Provenance: each value below was estimated by a machine-learned model emulating the named method, and none was calculated or measured. Some random noise has been added.

In surrogate HSE06, the defect binding energy (pair and separate parts all uncharged, positive means bound) associated with a single Zn atom replacing Si paired with a single Li interstitial at nearest-neighbour distance in 3C-SiC is about 2.6 eV.
Using surrogate HSE06, we find that the neutral-pair binding energy (positive when the pair is more stable than its separate neutral parts) for the 1NN complex of interstitial Co with substitutional As on the O site in monoclinic ZrO2 is 2.92 eV.
Applied to the P_O substitutional defect and the O interstitial in adjacent positions in the wurtzite BeO lattice, surrogate HSE06 gives the binding energy (neutral pair relative to its separate neutral parts, positive if bound) as about 3.59 eV.
In the case of a complex of W occupying one Mo site and an adsorbed vanadium atom at nearest-neighbour separation in monolayer MoS2, the defect binding energy (pair and separate parts all uncharged, positive means bound) from surrogate HSE06 is 1.83 eV.
Checked the surrogate HSE06 neutral complex binding energy for the Cl_Se substitutional defect and a single Ag adatom in adjacent positions in the monolayer WSe2 lattice and got 0.80 eV.
With the surrogate HSE06 functional, the binding energy (energy released when two neutral defects form a neutral pair) for the F interstitial paired with an interstitial Ta atom at nearest-neighbour distance in HfSiO4 (I41/amd) works out to about 6.18 eV.
For a single N atom replacing O as a nearest neighbour of one Au atom in place of a host Ga atom in Ga2O3 (C2/m), the neutral-pair binding energy (positive when the pair is more stable than its separate neutral parts) at the surrogate HSE06 level of theory is 0.9 eV.
Result for an interstitial Ta atom and an extra Al atom between lattice sites on neighbouring sites in 3C-SiC, surrogate HSE06 level, pair dissociation energy (energy needed to split the neutral pair into isolated neutral defects): about 1.46 eV.
Surrogate HSE06 predicts the defect-pair binding energy for wurtzite BeO containing Ni at an interstitial site and an extra Cr atom between lattice sites as nearest neighbours (remark: all defects neutral) to be 1.8 eV.
For reference, the surrogate HSE06 binding energy (cost of moving the two defects far apart, all species neutral) for the Li_Te substitutional defect adjacent to Se occupying one Mo site in monolayer MoTe2 is about 2.6 eV.
Evaluating the defect binding energy (pair and separate parts all uncharged, positive means bound) for a single Au interstitial and a single Ni interstitial on neighbouring sites in bulk 2H-MoS2 with surrogate HSE06 gives about 0.9 eV.
Surrogate HSE06 puts the binding energy (neutral pair relative to its separate neutral parts, positive if bound) for the nearest-neighbour pair of Na occupying one Ga site and interstitial Cl in Ga2O3 at about 2.5 eV.
If you need the association energy (energy released on pairing, with all species neutral) for one La atom in place of a host Ti atom with the Ni interstitial as its nearest neighbour in TiO2 (I41/amd), surrogate HSE06 gives 3.7 eV.
Applied to the Re-on-Cu substitution adjacent to one Cl atom in an interstitial position in Cu2O (Pn-3m) (remark: all defects neutral), surrogate HSE06 gives the defect-defect binding energy as 1.9 eV.
Within surrogate HSE06, the neutral binding energy (referenced to the two isolated neutral defects, positive if pairing is favoured) for BAs (F-43m) with an interstitial Li atom sitting right next to S substituting for As comes to 0.7 eV.
Evaluating the binding energy for a pair of adjacent defects in monoclinic ZrO2 comprising an extra Mo atom between lattice sites and As at a site normally held by O (remark: all defects neutral) with surrogate HSE06 gives about 3.8 eV.
With the surrogate HSE06 functional, the defect-pair binding energy (all species neutral, positive for attraction) for the nearest-neighbour configuration of S at a site normally held by O and the F_i defect in β-Ga2O3 works out to about 0.3 eV.
The defect-pair binding energy (all species neutral, positive for attraction) for a defect pair in crystalline InGaZnO4, with Ga and Zn ordered in rows with Y on the Zn sublattice next to the S_O substitutional defect, according to surrogate HSE06, is about -0.14 eV.
